Estimated by a model fitted to DFT

ML-r²SCAN+rVV10 predicts that Fe(110) on a corundum-type Ga2O3(11−20) substrate (remark: this method failed a lab check: a work of adhesion's change between two substrates) has a reversible work per unit area to separate the interface into two free surfaces of 2.15 J m-2.
ML-r²SCAN+rVV10 predicts that Pm-3m Ca3SnO(110) covered by P63/mmc Pt2Si3(0001) (remark: this method failed a lab check: work of separation) has a work per unit area to separate the interface into two free surfaces of 1.84 J m-2.